Estimates, from a fitted model

ML-estimated heat of formation [eV/atom]
ScHF2, -3.05
monoclinic Ta12O29 (C2/m), -3.03
Ce2FeCu3, -0.15
Co5.7Mo7.3, -0.03
CdCs4Br6, -1.86
ZnLiC, 0.02
Cr2Fe, 0.06
monoclinic H3InO3 (P21/c), -1.36
NaH2ClO, -1.46
PdRbBrO5, -0.66
MgAs, -0.59
FeTeSe4, -0.18
Sr3O4, -2.72
AlGdH6, -0.33
triclinic Ni4Sc (P-1), -0.38
V3Fe3CaO13, -2.27
Eu2Pt2O7 (Fd-3m), -2.00
beryllium arsenide (Be3As2), -0.28
LiCo0.75Al0.25O2, -2.02
TiLi2Br6, -1.54
DyO3Rh, -2.50
TiMnO4, -2.54
FeH2C, 0.02
cubic InTi3 (Pm-3m), -0.19
BiAg, 0.03
HfGe1.97S1.03, -0.89
FBr, -0.58
PtHo, -1.19
Pt4CdLi, -0.35
TmGe2Pd2, -0.80
Y2C3Li6, -0.20
Ru5FeMg4, -0.05